the BaMo/amorphous alumina interface was studied in ML-r2SCAN (remark: a learned potential made the glass; this method failed a lab check), where its effective work function (EWF) equals 3.28 eV. Within ML-r2SCAN, largely disordered Mg3Pt on amorphous HfSiO4 with 4.5 O/nm² between them (remark: a learned potential made the glass; this method failed a lab check) is found to have an effective work function (EWF) of 3.83 eV. Within ML-r2SCAN, the Pd3Mo/amorphous zirconia interface, with 7 O/nm² at the interface (remark: a learned potential made the glass; this method failed a lab check) is found to have an effective work function (EWF) of 5.54 eV. the crystalline W3YC4/amorphous alumina interface was studied in ML-r2SCAN (remark: a learned potential made the glass; this method failed a lab check), where its effective work function (EWF) equals 3.85 eV. the TcSi3/amorphous hafnium oxide interface was studied in ML-r2SCAN (remark: a learned potential made the glass; this method failed a lab check), where its effective work function (EWF) equals 3.84 eV. Mo3Sr on amorphous SiO2 was studied in ML-r2SCAN (remark: a learned potential made the glass; this method failed a lab check), where its effective work function (EWF) equals 2.99 eV. SbSc on amorphous Al2O3 was studied in ML-r2SCAN (remark: a learned potential made the glass; this method failed a lab check), where its effective work function (EWF) equals 3.57 eV. the crystalline V3AlN4/amorphous hafnium oxide interface was studied in ML-r2SCAN (remark: a learned potential made the glass; this method failed a lab check), where its effective work function (EWF) equals 3.83 eV. Ir3W on amorphous HfO2 was studied in ML-r2SCAN (remark: a learned potential made the glass; this method failed a lab check), where its effective work function (EWF) equals 4.53 eV. the AgOs/amorphous zirconia interface was studied in ML-r2SCAN (remark: a learned potential made the glass; this method failed a lab check), where its effective work function (EWF) equals 4.04 eV. Au3Ga on amorphous ZrO2 was studied in ML-r2SCAN (remark: a learned potential made the glass; this method failed a lab check), where its effective work function (EWF) equals 4.30 eV. Within ML-r2SCAN, largely disordered Ta3Al on amorphous ZrO2 with 4.5 O/nm² between them (remark: a learned potential made the glass; this method failed a lab check) is found to have an effective work function (EWF) of 3.79 eV. Within ML-r2SCAN, the Pd3In/amorphous zirconia interface (remark: a learned potential made the glass; this method failed a lab check) is found to have an effective work function (EWF) of 4.54 eV. the largely disordered LuZr/amorphous hafnium silicate interface, with 4.5 O/nm² at the interface was studied in ML-r2SCAN (remark: a learned potential made the glass; this method failed a lab check), where its effective work function (EWF) equals 3.68 eV. Within ML-r2SCAN, OsPt on amorphous HfO2 (remark: a learned potential made the glass; this method failed a lab check) is found to have an effective work function (EWF) of 4.82 eV. W3Sn on amorphous SiO2 was studied in ML-r2SCAN (remark: a learned potential made the glass; this method failed a lab check), where its effective work function (EWF) equals 4.41 eV.